Machine-learning estimates, not calculations

tetragonal V₃B₂ (100)/hexagonal WN (101̄0) interface by ML-predicted r²SCAN+rVV10 → work of separation W_sep 4.3 J/m2
orthorhombic MoP₂ (021)/cubic TbTe (100) interface by ML-predicted r²SCAN+rVV10 → work of separation W_sep 1.5 J/m2
orthorhombic Ru₄Si₃ (001)/orthorhombic MgGeN₂ (010) interface by ML-predicted r²SCAN+rVV10 (remark: this method failed a lab check: work of separation) → work of separation W_sep 2.3 J/m2
cubic Cu (111)/cubic NaI (100) interface by ML-predicted r²SCAN+rVV10 (remark: this method failed a lab check: work of separation) → work of separation W_sep 0.5 J/m2
hexagonal AlB₂ (0001)/rhombohedral RbNdSe₂ (0001) interface by ML-predicted r²SCAN+rVV10 (remark: this method failed a lab check: work of separation) → work of separation W_sep 0.4 J/m2
monoclinic MoO₂ (100)/cubic Mg₂Si (110) interface by ML-predicted r²SCAN+rVV10 (remark: this method failed a lab check: work of separation) → work of separation W_sep 1.5 J/m2
hexagonal LaGa₂ (101̄1)/orthorhombic NiSi (001) interface by ML-predicted r²SCAN+rVV10 → work of separation W_sep 2.3 J/m2
Y (0001)/Si-terminated Ti₃SiC₂ (0001) by ML-predicted r²SCAN+rVV10 (remark: this method has passed no lab check, and failed one on pairs that react) → work of separation W_sep 3.8 J/m2
Pm-3m PdCu3(111) on P213 RhSi(110) by ML-predicted r²SCAN+rVV10 → work of separation W_sep 3.2 J/m2
tetragonal TlInTe₂ (100)/rhombohedral Th₃N₄ (011̄5) interface by ML-predicted r²SCAN+rVV10 → work of separation W_sep 0.6 J/m2
orthorhombic PtGeSe (010)/orthorhombic OsP₂ (101) interface by ML-predicted r²SCAN+rVV10 → work of separation W_sep 2.2 J/m2
hexagonal Zn (0001)/tetragonal CuBS₂ (110) interface by ML-predicted r²SCAN+rVV10 (remark: this method failed a lab check: work of separation) → work of separation W_sep 0.4 J/m2